YCa₄Ge₃ (#25) by ML-r2SCAN meta-GGA => reflectivity at 650 nm 40.0 %